Predictions of a model fitted to DFT (not first-principles results):

We ran ML-r2SCAN meta-GGA on the (01-18) surface of In2Nb4MgO12 [R3m] (from the bulk band edges) and found that its ionisation energy is 5.61 eV.